A fitted model's guesses for possibly hypothetical materials

BaGeO3/Sr0.5Pb0.5Hf0.75Ti0.25O3 on PbSnO3(001)
functional: an ML model of a dielectric-dependent hybrid with spin–orbit coupling
remark: this method failed a lab check
valence band offset ΔEv (positive if lower in Sr0.5Pb0.5Hf0.75Ti0.25O3): -0.72 eV

β-In0.5Ga1.5O3/β-Al1.25In0.5Ga0.25O3 on β-Al0.25In0.5Ga1.25O3(010)
functional: an ML model of a dielectric-dependent hybrid with spin–orbit coupling
remark: this method failed a lab check
valence band offset ΔEv (positive if lower in β-Al1.25In0.5Ga0.25O3): 0.16 eV

KTa0.5Nb0.5O3/CaTiO3 on SrTiO3(001)
functional: an ML model of a dielectric-dependent hybrid with spin–orbit coupling
remark: this method failed a lab check
valence band offset ΔEv (positive if lower in CaTiO3): -0.16 eV

β-Al1.25In0.25Ga0.5O3/β-AlIn0.5Ga0.5O3 on β-Ga2O3(010)
functional: an ML model of a dielectric-dependent hybrid with spin–orbit coupling
remark: this method failed a lab check
valence band offset ΔEv (positive if lower in β-AlIn0.5Ga0.5O3): -0.09 eV

junction between KxAg1−xTaO3 (x = 0.5) and LaGaxSc1−xO3 (x = 0.5), pseudomorphic on LaScO3(001)
functional: an ML model of a dielectric-dependent hybrid with spin–orbit coupling
remark: this method failed a lab check
valence band offset ΔEv (positive if lower in LaGa0.5Sc0.5O3): 0.24 eV

junction between β-Al0.25In0.25Ga1.5O3 and β-AlxIn1−xLuO3 (x = 0.75), pseudomorphic on β-Al0.75In0.5Ga0.75O3(010)
functional: an ML model of a dielectric-dependent hybrid with spin–orbit coupling
remark: this method failed a lab check
valence band offset ΔEv (positive if lower in β-Al0.75In0.25LuO3): -0.22 eV

β-In0.25Ga1.75O3/β-Al1.25In0.5Ga0.25O3 on β-Al0.75Ga1.25O3(001)
functional: an ML model of a dielectric-dependent hybrid with spin–orbit coupling
remark: this method failed a lab check
valence band offset ΔEv (positive if lower in β-Al1.25In0.5Ga0.25O3): 0.09 eV

junction between β-(AlxGa1−x)2O3 (x = 0.75) and β-(AlxGa1−x)2O3 (x = 0.375), pseudomorphic on β-Al0.25Ga1.75O3(−201)
functional: an ML model of a dielectric-dependent hybrid with spin–orbit coupling
remark: this method failed a lab check
valence band offset ΔEv (positive if lower in β-Al0.75Ga1.25O3): -0.25 eV

junction between β-(AlxGa1−x)2O3 (x = 0.25) and β-In2O3, pseudomorphic on β-Ga2O3(−201)
functional: an ML model of a dielectric-dependent hybrid with spin–orbit coupling
remark: this method failed a lab check
valence band offset ΔEv (positive if lower in β-In2O3): -0.67 eV

junction between β-(AlxGa1−x)2O3 (x = 0.375) and β-LuGaO3, pseudomorphic on β-AlIn0.5Ga0.5O3(010)
functional: an ML model of a dielectric-dependent hybrid with spin–orbit coupling
remark: this method failed a lab check
valence band offset ΔEv (positive if lower in β-LuGaO3): -0.19 eV

junction between PbTiO3 and SrxPb1−xSnO3 (x = 0.5), pseudomorphic on PbHf0.75Ti0.25O3(001)
functional: an ML model of a dielectric-dependent hybrid with spin–orbit coupling
remark: this method failed a lab check
valence band offset ΔEv (positive if lower in Sr0.5Pb0.5SnO3): 0.64 eV

junction between β-Al0.5In0.25Ga1.25O3 and β-(AlxIn1−x)2O3 (x = 0.75), pseudomorphic on β-Al0.75In0.5Ga0.75O3(−201)
functional: an ML model of a dielectric-dependent hybrid with spin–orbit coupling
remark: this method failed a lab check
valence band offset ΔEv (positive if lower in β-Al1.5In0.5O3): 0.29 eV